To the reader: each result here is what a machine-learned model estimates the named functional would give, not a calculation or measurement. Some random noise has been added.

The short answer is that the surrogate r²SCAN interface segregation energy (lowest-energy interface site minus semiconductor bulk site) for an interface between Mo8P5 and Si (111) containing the palladium interstitial (remark: an idealized interface) is about -1.3 eV.
Evaluating the segregation energy per dopant atom for sulfur occupying one Si site at the interface between Y0.9Hf0.1O1.55 and SiGe3 (001) (remark: an idealized interface; a learned potential made the glass) with surrogate r²SCAN gives -1.1 eV.
Checked the surrogate r²SCAN segregation energy (dopant energy at the best interface site minus that inside the semiconductor) for an extra chlorine atom between lattice sites sitting between the CaGe2 film and the Si (111) surface (remark: an idealized interface) and got -3.03 eV.
Modelling an interstitial zinc atom at an interface site in the ScGe (CrB type)/Si (100) stack (remark: an idealized interface) with surrogate r²SCAN, one finds that the segregation energy is -2.13 eV.
Method: surrogate r²SCAN; property: interface segregation energy (lowest-energy interface site minus semiconductor bulk site); structure: the Mo3P/Si (111) interface with indium substituting for Si (remark: an idealized interface); value: about -1.4 eV.
Property: dopant segregation energy (best interface site relative to the semiconductor interior, negative if the interface is preferred); system: indium at a site normally held by Ge in the interfacial region of Ho0.7Si0.3O1.41N0.16/Ge (100) (remark: an idealized interface; a learned potential made the glass); surrogate r²SCAN value: -0.3 eV.
The surrogate r²SCAN data give the bulk-to-interface transfer energy (dopant energy at the best interface site minus that in the semiconductor) for interstitial platinum at the interface of Si (100) with an overlayer of AlO1.29N0.14 (remark: an idealized interface; a learned potential made the glass) as -1.13 eV.
For an interstitial lithium atom at the buried interface of Pt-covered Ge (100) (remark: an idealized interface), the solute segregation energy (energy with the dopant at its preferred interface site less that with it in the semiconductor) at the surrogate r²SCAN level of theory is about -1.4 eV.
Density functional theory with surrogate r²SCAN puts the best-site segregation energy for an interface between ScPt3 and Si (111) containing substitutional bismuth (remark: an idealized interface) at about -1.00 eV.
[surrogate r²SCAN] The segregation energy (minimum dopant energy over interface sites minus its energy within the semiconductor) for zinc substituting for Si at the interface between Ta2Ni (relaxed from COD 1524530) and Si (100) (remark: an idealized interface) is -2.0 eV.
The interfacial dopant segregation energy obtained with surrogate r²SCAN for germanium on the Si sublattice in the interfacial region of SixGe1−xO2 (x = 0.9)/Si (100) (remark: an idealized interface; a learned potential made the glass) is 0.0 eV.
According to surrogate r²SCAN, the interface segregation energy for an interface between SixGe1−xO2 (x = 0.9) and Si (100) containing an interstitial palladium atom (remark: an idealized interface; a learned potential made the glass) equals -0.7 eV.
The surrogate r²SCAN data give the segregation energy (dopant energy at the best interface site minus that inside the semiconductor) for interstitial sodium at the boundary between Si (100) and a film of RhGe (MnP type) (remark: an idealized interface) as -2.1 eV.
In this work, the best-site segregation energy for boron at an interstitial site at an interface site in the GdSi (FeB type)/SiGe (100) stack (remark: an idealized interface) at the surrogate r²SCAN level is about -3.2 eV.
Surrogate r²SCAN puts the segregation energy (dopant energy at the best interface site minus that inside the semiconductor) for an interface between CaAl2 and Si (111) containing tellurium on the Si sublattice (remark: an idealized interface) at about -2.33 eV.
With surrogate r²SCAN, the best-site segregation energy (interface minus semiconductor interior) for substitutional beryllium on the Si site at the plane of contact between Ti2AlN (MAX phase) and Si (100) (remark: an idealized interface) is -2.6 eV.
In the surrogate r²SCAN description of the Ti/Ge (110) heterointerface hosting an interstitial sodium atom (remark: an idealized interface), the solute segregation energy (energy with the dopant at its preferred interface site less that with it in the semiconductor) is about -0.7 eV.
For reference, the surrogate r²SCAN minimum segregation energy (interface minus semiconductor interior, at the most favourable site) for aluminum substituting for Si located at the SiGe (110)/Hf5Ge3 (Mn5Si3 type) boundary (remark: an idealized interface) is about -1.0 eV.
